# Estimates from a network trained on simulations for real and hypothetical materials (not simulated directly)

crystalline VAlN2/amorphous ZrO2 stack, with 4.5 O/nm² at the interface
functional: ML-DFT (r2SCAN)
remark: a learned potential made the glass
unrelaxed work of separation: 4.91 J/m2

La3MgNi5As5 (P4/mmm)
functional: ML-DFT (PBEsol)
electrical resistivity at 300 K: 58 μΩ·cm

Ag4 La5 Sn1 (P4/mmm)
functional: ML-DFT (r2SCAN)
B0: 55 GPa

amorphous Ti44Nb32Sr17Fe7 oxide
functional: ML-DFT (r2SCAN)
remark: a learned potential made the glass
static dielectric constant: 23.5

Er3 Ga1 S6 (Pnnm), H_i defect
functional: ML-r2SCAN with HSE06 band edges
remark: further charges may be stable; 4f levels left out
(+/0) charge transition level above the VBM: 1.70 eV

Ti-terminated CaTiO3(010)–In(101) interface
functional: ML-r2SCAN+rVV10 with HSE06 band edges
n-type SBH: 0.26 eV

Ta4VC4 (I4/m), (110) surface
functional: ML-DFT (r2SCAN)
E_vac − EF: 3.29 eV

VIr on Si(001), with segregated S
functional: ML-r2SCAN with HSE06 band edges
remark: this method failed a lab check
n-type SBH: 0.52 eV

AlxGa1−xAs (x = 0.375)–In0.1875Al0.3125Ga0.5As0.8125Sb0.1875 heterointerface grown on AlP(110)
functional: ML-HSE06 + SOC
remark: this method failed a lab check
conduction band offset Ec(In0.1875Al0.3125Ga0.5As0.8125Sb0.1875) − Ec(Al0.375Ga0.625As): -0.25 eV

Ba1 F8 Sr3 (P3)
functional: ML-DFT (r2SCAN)
predicted electronic band gap: 7.48 eV

AgVO3 (Cm), Tm on Ag's site
functional: ML-r2SCAN with HSE06 band edges
remark: further charges may be stable; 4f levels left out
(+/0) charge transition level above the VBM: 2.33 eV

Ti2N on 3C-SiC(001)
functional: ML-r2SCAN with HSE06 band edges
remark: this method failed a lab check
n-type SBH: 0.37 eV

amorphous W24B9.3O28N38.7
functional: ML-r2SCAN+rVV10
remark: a learned potential made the glass
ρ: 7.43 g cm⁻³

Br6 In2 Np1 (P2_1/c)
functional: ML-r2SCAN+rVV10
predicted electronic band gap: 1.18 eV

Ba1 Bi2 Ca1 Cd1 (Cmc2_1), Ba_Cd defect, at the chemical potential limit most favorable to the defect
functional: ML-r2SCAN+rVV10 with HSE06 band edges
remark: further charges may be stable
defect formation energy E^f for a mid-gap Fermi level: 1.62 eV

barium sulphate (P2_1/c)
functional: ML-hybrid DFT (HSE06)
electronic part of the relative permittivity (εel): 2.63

Na3AgZn2F8 (C2/c)
functional: ML-DFT (PBEsol)
electronic part of the relative permittivity (εel): 2.37

TiOs on F-terminated diamond(001)
functional: ML-r2SCAN with HSE06 band edges
remark: this method failed a lab check
n-type SBH: 0.74 eV

Be3 O1 Se2 (P3_1), temperature: 300
functional: ML-r2SCAN+rVV10
isotropic average of the lattice thermal conductivity tensor at room temperature without isotopic disorder (phonon Boltzmann equation, r2SCAN meta-GGA): 38 W/m-K

Ga3 Na2 Sb3 (Pnma), at T = 300 K
functional: ML-r2SCAN+rVV10
lattice thermal conductivity κ_pure of isotopically pure material: 1.34 W/m-K

amorphous gallium-zirconium-selenium (28 at.% Ga, 14 at.% Zr and 58 at.% Se)
functional: ML-DFT (r2SCAN)
remark: a learned potential made the glass
static dielectric constant: 14.8

amorphous gallium-germanium-tellurium-selenium (32 at.% Ga, 4 at.% Ge, 42 at.% Te and 22 at.% Se)
functional: ML-r2SCAN+rVV10
remark: a learned potential made the glass
E: 27.7 GPa

Fe2 In1 Mo2 (P4/mbm)
functional: ML-r2SCAN, from the Fermi surface
⟨ωp⟩: 2.65 eV

Cl5 Dy1 Na2 (Pnma)
functional: ML-r2SCAN+rVV10
me*: 2.49 mₑ